Surrogate-model predictions (not simulated directly)

Formula; Space group; Theory; Remark; Result
Sr4SnO6; R-3c; ML-r2SCAN; -; mh* 3.8 m0
Cd0.5Mg0.5S0.4375Se0.5625/In0.625Al0.3125Ga0.0625As on In0.75Al0.25As(001); -; ML-HSE06 with spin–orbit coupling; this method failed a lab check; valence-band offset (Cd0.5Mg0.5S0.4375Se0.5625 minus In0.625Al0.3125Ga0.0625As) -1.31 eV